{"formula": "SbTeBr", "sg": "F-43m", "case": "(110) surface plane", "xc": "ML-r2SCAN+rVV10", "IP [eV]": 5.48}